{"formula": "Zr4Ni3B2Os2C", "sg": "Fmmm", "xc": "ML-DFT (LDA)", "bulk modulus K [GPa]": 242}
{"formula": "rhombohedral Gd4Sr3S9", "sg": "R32, no. 155", "xc": "ML-r²SCAN+rVV10", "bulk modulus K [GPa]": 59}
{"formula": "tetragonal Sc5As4Se", "sg": "I4/m, no. 87", "xc": "ML-r²SCAN+rVV10", "bulk modulus K [GPa]": 94}
{"formula": "tetragonal Zr3Ta3Sb4Mo4", "sg": "I4/mmm, no. 139", "xc": "ML-DFT (r2SCAN)", "bulk modulus K [GPa]": 131}
{"formula": "orthorhombic RhPdCoTa", "sg": "Pmmm, no. 47", "xc": "ML-DFT (r2SCAN)", "bulk modulus K [GPa]": 236}
{"formula": "monoclinic Sc4Si2C", "sg": "C2/m, no. 12", "xc": "ML-DFT (r2SCAN)", "bulk modulus K [GPa]": 98}
{"formula": "monoclinic PdLa2CaO6", "sg": "P2_1/c, no. 14", "xc": "ML-DFT (r2SCAN)", "bulk modulus K [GPa]": 142}
{"formula": "tetragonal Mo8AuLi7Ba16O48", "sg": "I4/mmm, no. 139", "xc": "ML-r²SCAN+U", "bulk modulus K [GPa]": 95}
{"formula": "cubic Ga2Sr9Sb2N6", "sg": "P2_13, no. 198", "xc": "ML-r²SCAN+rVV10", "bulk modulus K [GPa]": 54}
{"formula": "trigonal TaTh2Cs2As3P", "sg": "P-3m1, no. 164", "xc": "ML-DFT (r2SCAN)", "bulk modulus K [GPa]": 44}
{"formula": "orthorhombic ordered Ba0.5Ca0.5Si", "sg": "Pmc2_1, no. 26", "xc": "ML-DFT (r2SCAN)", "bulk modulus K [GPa]": 43}
{"formula": "tetragonal Mg6Sc3Ag2Sb3Au12", "sg": "P4/mmm, no. 123", "xc": "ML-DFT (r2SCAN)", "bulk modulus K [GPa]": 96}